Surrogate-model predictions for possibly hypothetical materials (not calculations).

BiYTe3 [P21/m]; ML-r²SCAN+rVV10; effective hole mass 0.73 m_0
K2AgPS4 [P-1]; ML-r²SCAN+rVV10; effective hole mass 1.85 m_0
In2CrN4 [P21/m]; ML-r2SCAN; effective hole mass 1.27 m_0
K3NaCr4Ge8O24 [Cmcm]; ML-r²SCAN+U; effective hole mass 18.7 m_0
RbMgP2O7 [P2_1/c]; ML-r²SCAN+U; effective hole mass 9.9 m_0
(BrH3)2·H2O [P2_1/c]; ML-r²SCAN+rVV10; effective hole mass 3.5 m_0
Ca2BiSbO6 [R3]; ML-r2SCAN; effective hole mass 2.30 m_0
Ba2SiTe4 [P21/m]; ML-r2SCAN; effective hole mass 0.59 m_0
Rb2SbSCl5 [I4mm]; ML-r²SCAN+rVV10; effective hole mass 1.69 m_0
Be15FeS16 [I-43m]; ML-HSE06 with spin-orbit coupling where it matters, averaged at 300 K, over all directions; average hole effective mass (HSE06) 5.0 m_0
Ba2CaB6O12 [R-3]; ML-r²SCAN+rVV10; effective hole mass 3.8 m_0
Ba3Cd3Se2O4 [Cm]; ML-r²SCAN+rVV10; effective hole mass 1.18 m_0
BiGaO3 [R3c]; ML-r2SCAN; effective hole mass 2.33 m_0
YTi2O5 [Cc]; ML-r²SCAN+U; effective hole mass 11.5 m_0
K4AlBr5 [I4]; ML-r²SCAN+rVV10; effective hole mass 2.32 m_0
C10H8Cl4O6Pb [P-1]; ML-r²SCAN+rVV10; effective hole mass 6.7 m_0
Mg5Al6O14 [R3]; ML-r2SCAN; effective hole mass 6.3 m_0
TaTlZnI2F6 [R-3]; ML-r²SCAN+rVV10; effective hole mass 1.26 m_0
K2NaLiS2 [Ibam]; ML-r2SCAN; effective hole mass 2.54 m_0
KNaPbF6 [P-31c]; ML-r2SCAN; effective hole mass 34 m_0
rubidium borohydride [P4_2/nmc]; ML-r2SCAN; effective hole mass 3.7 m_0
FrAgThTe3 [Cmcm]; ML-r²SCAN+rVV10; effective hole mass 0.71 m_0
NaZnGaF6 [P-31c]; ML-r2SCAN; effective hole mass 22.3 m_0
SrScN3O11 [P21]; ML-r²SCAN+rVV10; effective hole mass 19.3 m_0